Al0.8125Ga0.1875As0.9375Sb0.0625/GaAs0.3125P0.6875 on GaP(001); ML-HSE06 with spin–orbit coupling (remark: this method failed a lab check); conduction band offset of the second layer with respect to the first layer: 0.48 eV
Al0.125Ga0.875As/Al0.125Ga0.875As0.25P0.75 on AlAs0.5625P0.4375(001); ML-HSE06 with spin–orbit coupling (remark: this method failed a lab check); conduction band offset of the second layer with respect to the first layer: 0.03 eV